Surrogate-model predictions

ML-estimated HSE06 gives the C-Ni pair ($\mathrm{C_{Al}}$–$\mathrm{Ni_{i}}$) in alpha-Al$_{2}$O$_{3}$ (remark: shallow levels aren't counted) a (−/2−) thermodynamic transition level above the valence band edge of 5.74 eV.

ML-predicted HSE06 gives Se on O's site next to interstitial Cu in α-quartz SiO2 [P3221] an E$_{b}$ (> 0 is attractive) for Fermi level at the conduction band minimum of 0.83 eV.

ML-predicted HSE06 predicts that the B-Sr pair ($\mathrm{B_{Al}}$–$\mathrm{Sr_{Al}}$) in wurtzite AlN has an E$_{b}$ (> 0 is attractive) for ($\mathrm{B_{Al}}$–$\mathrm{Sr_{Al}}$) (q = 0) formed from $\mathrm{B_{Al}}$ (q = 0) + $\mathrm{Sr_{Al}}$ (q = 0) of 1.07 eV.

ML-predicted r2SCAN gives diffusion of Mg-site Y via Mg vacancies in rock-salt MgO (singly negative) a migration barrier of 2.81 eV.

surrogate HSE06 predicts that interstitial Cu next to interstitial H in monoclinic HfO2 [P21/c] (remark: shallow levels aren't counted) has a (0/2−) thermodynamic transition level above the valence band edge of 5.2 eV.

surrogate HSE06 gives the Fe-Cr pair ($\mathrm{Fe_{Ga}}$–$\mathrm{Cr_{i}}$) in monoclinic Ga$_{2}$O$_{3}$ an E$_{b}$ (> 0 is attractive) for Fermi level at the host's own trapped hole's level of -0.32 eV.

estimated r2SCAN predicts that diffusion of Ge-site Se via Ge vacancies in diamond-cubic Ge (singly positive) has a migration barrier of 1.34 eV.

ML-estimated HSE06 predicts that Ga on Sn's site next to Sc on Sn's site in α-SnO [P4/nmm] has an E$_{b}$ (> 0 is attractive) for neutral defects of 0.66 eV.